{"formula": "MgZr2N3", "sg": "Pnma", "case": "neutral N vacancy (VN), N-rich", "xc": "ML-r2SCAN", "E_f [eV]": 3.9}
{"formula": "BaZnSi", "sg": "P4/nmm", "case": "neutral Si vacancy, Si-rich", "xc": "ML-r2SCAN", "E_f [eV]": 1.5}
{"formula": "Ba3CuSb2O9", "sg": "Cmc21", "case": "neutral Ba vacancy (VBa), Ba-rich", "xc": "ML-r2SCAN", "E_f [eV]": 8.8}
{"formula": "CoSc7Cl12", "sg": "R-3", "case": "neutral Sc vacancy, Sc-rich", "xc": "ML-r2SCAN+rVV10", "E_f [eV]": 1.9}
{"formula": "Ag2AsO4", "sg": "I41/a", "case": "neutral O vacancy (VO), O-rich", "xc": "ML-r2SCAN", "E_f [eV]": 1.3}
{"formula": "Y6Mg23As", "sg": "Fm-3m", "case": "neutral As vacancy, As-rich", "xc": "ML-r2SCAN", "E_f [eV]": 3.8}
{"formula": "Ba2SWO6", "sg": "Amm2", "case": "neutral S vacancy (VS), S-rich", "xc": "ML-r2SCAN+U", "E_f [eV]": 1.1}
{"formula": "Y6GaBi2", "sg": "P-62m", "case": "neutral Y vacancy (VY), Y-rich", "xc": "ML-r2SCAN+rVV10", "E_f [eV]": 1.6}
{"formula": "Na2HfTeO6", "sg": "R3", "case": "neutral O vacancy (VO), O-rich", "xc": "ML-HSE06", "E_f [eV]": 3.0}
{"formula": "BaGeO3", "sg": "Pm-3m", "case": "neutral O vacancy, O-rich", "xc": "ML-r2SCAN", "E_f [eV]": 2.7}
{"formula": "Y2ZrO5", "sg": "Cmc21", "case": "neutral Y vacancy (VY), Y-rich", "xc": "ML-r2SCAN", "E_f [eV]": 14.0}
{"formula": "KCo11TaNb3O16", "sg": "P1", "case": "neutral O vacancy (VO), O-rich", "xc": "ML-r2SCAN", "E_f [eV]": 4.3}
{"formula": "AlGeSbO6", "sg": "P42nm", "case": "neutral O vacancy, O-rich", "xc": "ML-r2SCAN", "E_f [eV]": 4.1}
{"formula": "Li12Zn3Hf6N14", "sg": "P-3", "case": "neutral N vacancy (VN), N-rich", "xc": "ML-r2SCAN", "E_f [eV]": 3.9}
{"formula": "Li4Mg5Sc2Fe2Au4", "sg": "P63mc", "case": "neutral Mg vacancy (VMg), Mg-rich", "xc": "ML-r2SCAN", "E_f [eV]": 1.1}
{"formula": "Sc2SnS5", "sg": "C2/m", "case": "neutral S vacancy (VS), S-rich", "xc": "ML-r2SCAN", "E_f [eV]": 1.6}
{"formula": "Ca3SbBO3", "sg": "P63/mmc", "case": "neutral Sb vacancy (VSb), Sb-rich", "xc": "ML-r2SCAN", "E_f [eV]": 4.6}
{"formula": "AgZn2ScO4", "sg": "R-3m", "case": "neutral O vacancy (VO), O-rich", "xc": "ML-HSE06", "E_f [eV]": 3.8}
{"formula": "Ni2TiAl", "sg": "Fm-3m", "case": "neutral Ni vacancy (VNi), Ni-rich", "xc": "ML-r2SCAN", "E_f [eV]": 1.1}
{"formula": "Ir3Al5", "sg": "C2/c", "case": "neutral Ir vacancy, Ir-rich", "xc": "ML-r2SCAN", "E_f [eV]": 2.4}
{"formula": "Mn7Pt9", "sg": "I4/mmm", "case": "neutral Mn vacancy (VMn), Mn-rich", "xc": "ML-r2SCAN", "E_f [eV]": 2.4}
{"formula": "As(BF4)F4", "sg": "P21/c", "case": "neutral B vacancy, B-rich", "xc": "ML-r2SCAN+rVV10", "E_f [eV]": 12.8}
{"formula": "ZrAuIn", "sg": "F-43m", "case": "neutral In vacancy (VIn), In-rich", "xc": "ML-r2SCAN+rVV10", "E_f [eV]": 4.1}
{"formula": "LaUAg", "sg": "P-62m", "case": "neutral La vacancy (VLa), La-rich", "xc": "ML-r2SCAN", "E_f [eV]": 2.2}
{"formula": "Sc4Zn3Al", "sg": "Im-3m", "case": "neutral Zn vacancy, Zn-rich", "xc": "ML-r2SCAN", "E_f [eV]": 1.6}
{"formula": "Ba3Cu", "sg": "Pnma", "case": "neutral Ba vacancy (VBa), Ba-rich", "xc": "ML-r2SCAN", "E_f [eV]": 1.0}
{"formula": "Sr8V6O19", "sg": "Amm2", "case": "neutral O vacancy (Vac_O), O-rich", "xc": "ML-r2SCAN", "E_f [eV]": 4.4}
{"formula": "Hf3ZrO8", "sg": "P2", "case": "neutral O vacancy (VO), O-rich", "xc": "ML-r2SCAN", "E_f [eV]": 6.8}
{"formula": "BiMoTe", "sg": "Pbcn", "case": "neutral Te vacancy (VTe), Te-rich", "xc": "ML-r2SCAN+rVV10", "E_f [eV]": 3.1}
{"formula": "CsErPbO3", "sg": "Cmcm", "case": "neutral O vacancy (VO), O-rich", "xc": "ML-r2SCAN", "E_f [eV]": 4.6}
{"formula": "Li4ScTi2N5", "sg": "P21/c", "case": "neutral N vacancy (VN), N-rich", "xc": "ML-r2SCAN", "E_f [eV]": 3.9}
{"formula": "TaNb2O6", "sg": "I41/a", "case": "neutral O vacancy, O-rich", "xc": "ML-r2SCAN", "E_f [eV]": 5.9}